# ML estimates for materials that may not exist

formula	space group	theory	total infrared intensity [km/mol]
ScNaGeS4	P21	ML-r2SCAN+rVV10 and r2SCAN	2628
Bi₂Ra₄Te	I-42d, no. 122	ML-r2SCAN+rVV10 and r2SCAN	837
InO₃Y	P6₃/mmc, no. 194	ML-r2SCAN	3657
Bi₇Sb₃Se₃Te₁₂	P1, no. 1	ML-r2SCAN+rVV10 and r2SCAN	10930